Estimates from a network trained on simulations for materials that may not exist (not simulated directly)

ML-r2SCAN meta-GGA run on tetragonal Mg8CaSi4 (space group #139) finished: unscreened plasma energy of free electrons = 3.48 eV
ML-r2SCAN+rVV10 run on Mo(110) deposited on Pb-terminated PbTiO3(100) (remark: this method failed a lab check) finished: contact angle = 129 degrees
ML-r2SCAN+rVV10 run on orthorhombic AgRb2As (space group #63), at 300 K finished: lattice thermal conductivity in 100 nm grains = 0.85 W/(m K)
ML-r2SCAN meta-GGA run on orthorhombic InAgLu4O (space group #63) finished: plasmonic quality −ε1/ε2 at 633 nm = 0.13
ML-r2SCAN meta-GGA run on orthorhombic SrPtSiAl2 (space group #44) finished: daylight through a 10 nm film = 25.9 %
ML-r2SCAN+rVV10 shifted to the HSE06 gap run on C7H3CaNO4 (space group C2/c) finished: refractive index at long wavelengths = 1.77
ML-r2SCAN meta-GGA run on La2Co4AlGe3 (space group P-4m2) finished: reflectance (450 nm) = 45.1 %
ML-r2SCAN meta-GGA run on tetragonal AlCu3Sc4 (space group #123) finished: reflectance (633 nm) = 47.3 %